Estimated by a model fitted to DFT

[surrogate HSE06] B4 ZnO, nearest-neighbor pair of copper replacing a zinc atom and silver at a zinc site (remark: shallow levels aren't counted): position of the 0/-1 level above the VBM = 1.21 eV
[ML-HSE06] fluorite CaF2, Nb at a Ca site paired with P at a F site (remark: shallow levels aren't counted): E(+7/+5) − E_VBM = 2.26 eV
[ML-HSE06] monoclinic ZrO2, S_O substitutional defect as a nearest neighbour of Y at a site normally held by Zr (remark: shallow levels aren't counted): transition level above valence band (+3/+1) = 1.62 eV
[surrogate HSE06] cubic Y2O3, nearest-neighbor pair of Ga at an Y site and a F atom occupying an O site (remark: shallow levels aren't counted): -1/-2 level, VBM-referenced = 5.62 eV
[ML-estimated HSE06] wurtzite AlN, Ba on Al's site next to Mg on Al's site (remark: shallow levels aren't counted): 0/-1 level relative to the VBM = 1.47 eV
[surrogate HSE06] bixbyite In2O3, Zn on In's site next to a vacancy of In (remark: shallow levels aren't counted): location of ε(-1/-4) above the valence band edge = 2.58 eV
[ML-predicted HSE06] diamond cubic Si [Fd-3m], interstitial nitrogen beside interstitial copper (remark: shallow levels aren't counted): position of the +1/0 level above the VBM = 0.14 eV
[surrogate HSE06] diamond, complex of a V_C vacancy and a Cr_i interstitial (remark: shallow levels aren't counted): transition level above valence band (0/-1) = 3.36 eV